Rough figures, taken from calculations and perturbed at random

- bixbyite Y2O3, Si at a site normally held by Y with a single Hf atom replacing Y as its nearest neighbour: approximate HSE06 0/-1 ionization level above the VBM 5.11 eV
- diamond cubic Si (space group Fd-3m), complex of a C atom occupying a Si site and a C atom occupying a Si site: approximate HSE06 E(0/-1) − E_VBM 0.27 eV
- wurtzite GaN (space group P63mc), nearest-neighbor pair of a H atom at an interstitial site and a V_Ga vacancy: approximate HSE06 -1/-2 level relative to the VBM 2 eV
- alpha-quartz GeO2, 1NN complex of a vacancy left by a missing Ge atom with P substituting for Ge: approximate HSE06 (remark: the host may rearrange around P_Ge–v_Ge(0); P_Ge–v_Ge can rearrange into a lower defect) transition level above valence band (0/-1) 3.31 eV
- β-Ga2O3, substitutional Ge on the Ga sublattice paired with an O vacancy: approximate HSE06 (remark: Ge_Ga–v_O(+3) has rearranged away from the named sites) (+3/+1) level measured from the valence band maximum 2.23 eV
- α-Al2O3, nearest-neighbor pair of N on the O site and a C_Al substitution: approximate HSE06 (remark: C_Al–N_O(+4) has rearranged away from the named sites) position of the +4/0 level above the VBM 1.71 eV
- wurtzite AlN, Li_Al-S_N complex: approximate HSE06 transition level above valence band (+1/0) 0.69 eV
- 2H-WSe2 (space group P63/mmc), nearest-neighbor pair of a Nb_W substitution and nitrogen on the selenium site: approximate HSE06 thermodynamic charge transition level (0/-1) from the valence band -0.07 eV
- alpha-quartz SiO2 (space group P3221), B_Si-Sn_Si pair: approximate HSE06 transition level above valence band (0/-1) 1.82 eV
- HfO2 (space group Pca21), Ta atom occupying a Hf site next to an Y_Hf substitution: approximate HSE06 thermodynamic charge transition level (+1/0) from the valence band 0.67 eV
- HfZrO4 (space group Pc), nearest-neighbor pair of interstitial hydrogen and titanium in place of one hafnium atom, an ordered alloy: approximate HSE06 transition level above valence band (-2/-3) 5.39 eV
- β-Si3N4, Al replacing a Si atom next to Ge at a Si site: approximate HSE06 (remark: Al_Si–Ge_Si(-3) has rearranged away from the named sites; some electrons of Al_Si–Ge_Si(-3) may be the host's own) transition level above valence band (-1/-3) 4.93 eV
- germanium, S-on-Ge substitution and Sn occupying one Ge site side by side: approximate HSE06 +1/0 thermodynamic level (from VBM) 0.29 eV
- rutile SnO2, In_Sn-Sb_Sn complex: approximate HSE06 location of ε(+1/0) above the valence band edge 0.46 eV
- cubic GaAs, Cu atom occupying a Ga site paired with Sn at a Ga site: approximate HSE06 (remark: at or just beyond a band edge in HSE06) ε(+1/0) above the valence band maximum 0.41 eV
- 2H-MoS2, Ta_Mo-V_Mo complex: approximate HSE06 transition level above valence band (0/-1) 0.19 eV
- hexagonal La2O3, substitutional Hf on the La site and Sr at a site normally held by La on neighbouring sites: approximate HSE06 location of ε(0/-1) above the valence band edge 4.95 eV
- zircon (ZrSiO4), 1NN complex of F occupying one O site with a vacant Zr site: approximate HSE06 (remark: the host may rearrange around F_O–v_Zr(+1)) transition level above valence band (+1/-1) 1.75 eV
- sinoite (Si2N2O), O on N's site next to O on N's site: approximate HSE06 (remark: the host may rearrange around O_N–O_N(0)) ε(+2/0) referenced to the valence band edge 3.22 eV
- bixbyite In2O3, first-neighbour pair formed by one N atom in place of a host O atom and F on the O sublattice: approximate HSE06 location of ε(+1/0) above the valence band edge 1.48 eV
- 4H-SiC (space group P63mc), nearest-neighbor pair of a F_C substitution and a C atom occupying a Si site: approximate HSE06 +3/+2 thermodynamic level (from VBM) 1.24 eV
- monoclinic ZrO2, C on O's site next to Si on Zr's site: approximate HSE06 ε(+2/-2) referenced to the valence band edge 3.04 eV
- h-BN (space group P63/mmc), nearest-neighbor pair of a C_B substitution and a C atom occupying a B site: approximate HSE06 location of ε(0/-1) above the valence band edge 5.05 eV
- sphalerite ZnTe, nearest-neighbor pair of interstitial H and N on the Te site: approximate HSE06 (remark: the host may rearrange around N_Te–H_i(-2)) E(0/-2) − E_VBM 1.95 eV
- rhombohedral perovskite LaAlO3, Si on Al's site next to a vacancy of La: approximate HSE06 (remark: the host may rearrange around Si_Al–v_La(0)) 0/-1 thermodynamic level (from VBM) 0.26 eV